LiMgCl4 in C2/c, monoclinic; ML-r2SCAN+U+rVV10; hole eff. mass 3.8 mₑ
Cs2Rb3CuHg3S6 in P2/c; ML-r2SCAN+rVV10; hole eff. mass 5.0 mₑ